# Surrogate-model predictions for real and hypothetical materials

| Formula | Theory | Estimated bandgap of Al0.625Ga0.375As [eV] |
|---|---|---|
| Al0.625Ga0.375As/GaAs0.125P0.875 on GaAs(001) | ML-HSE06 with spin–orbit coupling | 1.96 |